Estimated by a model fitted to DFT

F-43m GaAs(110) on I-42d CuInS2(101)
functional: surrogate r2SCAN+rVV10
interfacial work of separation: 0.77 J/m^2

Pr₂O₂Te(103) [I4/mmm]/SrTiO₃(100) [Pm-3m]
functional: surrogate r2SCAN+rVV10
interfacial work of separation: 1.4 J/m^2